ML estimates for known or invented materials:

ML-r2SCAN+rVV10 with HSE06 band edges gives the hydrogen interstitial (Hᵢ) in RbI₃ in Pnma, #62 (remark: further charges may be stable) a transition level ε(1+/0) measured from the VBM of 1.11 eV.

ML-DFT-r2SCAN gives CuV3O9 in P212121 an electron effective mass of 5.2 m0.

ML-r2SCAN+rVV10 predicts that P63/mmc Re(10-10) on I41/amd ScPO4(110) (remark: this method failed a lab check) has a work per unit area to separate the interface into two free surfaces of 1.15 J m⁻².

ML-DFT-r2SCAN predicts that SrAuInO₄ in P2₁2₁2₁, #19 has a ΔEf of -1.65 eV per atom.

ML-r2SCAN with HSE06 band edges gives ScIr₂ on top of AlAs (110) (remark: this method failed a lab check) an Ec − EF at the interface of 0.67 eV.

ML-DFT-r2SCAN gives YBiGaSbO₇ in Ima2, #46 an ε∞ (r2SCAN) of 4.68.

ML-r2SCAN+rVV10 gives the YF₃ (010) (β-YF3 type)–NiAl (110) interface (remark: this method failed a lab check) a reversible work per unit area to separate the interface into two free surfaces of 0.35 J m⁻².

ML-r2SCAN+rVV10 gives amorphous P–C–N (41 at.% P, 17 at.% C and 42 at.% N, mass density 3.114 g cm⁻³) (remark: a learned potential made the glass) a ΔE_form of -0.41 eV per atom.

ML-DFT-r2SCAN gives TmTi₂InO₇ (1 0 0) in P2₁/m, #11 (from the bulk band edges) (remark: 4f levels left out) an ionization energy of 7.03 eV.

ML-r2SCAN+rVV10 predicts that BaSrCu₂S₃ in P2₁2₁2₁, #19 has a bulk modulus of 56 GPa.

ML-r2SCAN+rVV10 predicts that Pd(001) on MoSi2(101) (molybdenum disilicide structure) (remark: this method failed a lab check) has a reversible work per unit area to separate the interface into two free surfaces of 4.47 J m⁻².

ML-DFT-r2SCAN predicts that Sr₂ZrF₈ in I-42m, #121 has an effective mass (holes) of 10.8 m0.